ML-DFT (r2SCAN) predicts that monoclinic Y3Lu2TlSe6O24 in P2_1/c (remark: without LO-TO splitting) has an ω_max(Γ) of 943 cm⁻¹.